Pm-3m LaAlO3(110) on P4/nmm NdOBr(001), fit 2 by ML-r2SCAN+rVV10 (remark: this method failed a lab check) -> work of separation per unit area 0.4 J m⁻²
Cmcm YGe3(010) on Im-3 IrP3(110) by ML-r2SCAN+rVV10 (remark: this method failed a lab check) -> work of separation per unit area 2.7 J m⁻²
SrS (100) [Fm-3m]/In2O3 (110) [Ia-3] junction by ML-r2SCAN+rVV10 (remark: this method failed a lab check) -> work of separation per unit area 1.0 J m⁻²
BaSnO3 (100) [Pm-3m]/NiF2 (100) [P42/mnm] junction by ML-r2SCAN+rVV10 (remark: this method failed a lab check) -> work of separation per unit area 1.3 J m⁻²
Ti3SiC2 (0001) [P63/mmc]/PtCoO2 (01-12) [R-3m] junction by ML-r2SCAN+rVV10 (remark: this method failed a lab check) -> work of separation per unit area 4.7 J m⁻²
ZrO2 (100) [Pca21]/IrF3 (10-14) [R-3c] junction by ML-r2SCAN+rVV10 (remark: this method failed a lab check) -> work of separation per unit area 2.8 J m⁻²
HfSi2 (001) [Cmcm]/GeO2 (100) [P42/mnm] junction by ML-r2SCAN+rVV10 (remark: this method failed a lab check) -> work of separation per unit area 1.7 J m⁻²
Fm-3m BaSe(100) on R-3 In6WO12(0001) by ML-r2SCAN+rVV10 (remark: this method failed a lab check) -> work of separation per unit area 0.7 J m⁻²
TiSi2 (111) [Fddd]/AlGaAs2 (100) [P-4m2] [zincblende (110)] junction by ML-r2SCAN+rVV10 (remark: this method failed a lab check) -> work of separation per unit area 1.1 J m⁻²
P42/mnm GeO2(100) on Pnnm In4Se3(100) by ML-r2SCAN+rVV10 (remark: this method failed a lab check) -> work of separation per unit area 0.4 J m⁻²
AuSn (10-10) [P63/mmc]/Cu (111) [Fm-3m] junction by ML-r2SCAN+rVV10 (remark: this method failed a lab check) -> work of separation per unit area 2.0 J m⁻²
P42/mnm ZnF2(110) on F-43m CdSe(110) by ML-r2SCAN+rVV10 (remark: this method failed a lab check) -> work of separation per unit area 0.6 J m⁻²
NaCl (100) [Fm-3m]/NaI (100) [Fm-3m] junction by ML-r2SCAN+rVV10 (remark: this method failed a lab check) -> work of separation per unit area 0.2 J m⁻²
Pd (100) [Fm-3m]/Cu3VS4 (110) [P-43m] junction by ML-r2SCAN+rVV10 (remark: this method failed a lab check) -> work of separation per unit area 2.0 J m⁻²
TeO2 (101) [P41212]/DyH2 (111) [Fm-3m] junction by ML-r2SCAN+rVV10 (remark: this method failed a lab check) -> work of separation per unit area 2.5 J m⁻²
LaGaO3 (100) [Pnma]/SiGe (110) [F-43m] junction by ML-r2SCAN+rVV10 (remark: this method failed a lab check) -> work of separation per unit area 2.0 J m⁻²
Ga2O3 (0001) [R-3c]/SrSb2O6 (11-20) [P-31m] junction by ML-r2SCAN+rVV10 (remark: this method failed a lab check) -> work of separation per unit area 1.5 J m⁻²
Pnma SrHfO3(010) on F-43m ZnS(100) by ML-r2SCAN+rVV10 (remark: this method failed a lab check) -> work of separation per unit area 1.3 J m⁻²
ZrSe3 (001) [P21/m]/GaAs (111)B [F-43m] junction, lattice match 2 by ML-r2SCAN+rVV10 (remark: this method failed a lab check) -> work of separation per unit area 0.4 J m⁻²
TiGe2 (001) [Fddd]/WS2 (0001) [P63/mmc] junction by ML-r2SCAN+rVV10 (remark: this method failed a lab check) -> work of separation per unit area 0.5 J m⁻²
YSe (100) [Fm-3m]/MgAl2O4 (110) [Fd-3m] junction by ML-r2SCAN+rVV10 (remark: this method failed a lab check) -> work of separation per unit area 1.2 J m⁻²
Bi2Te3 (0001) [R-3m]/CuSbS2 (001) [Pnma] junction by ML-r2SCAN+rVV10 (remark: this method failed a lab check) -> work of separation per unit area 0.3 J m⁻²
B6O (10-11) [R-3m]/AlGa3N4 (010) [Cm] [wurtzite (11-20)] junction by ML-r2SCAN+rVV10 (remark: this method failed a lab check) -> work of separation per unit area 2.9 J m⁻²
P-4m2 InGaAs2(112) [zincblende (110)] on Fm-3m CaO(100) by ML-r2SCAN+rVV10 (remark: this method failed a lab check) -> work of separation per unit area 0.5 J m⁻²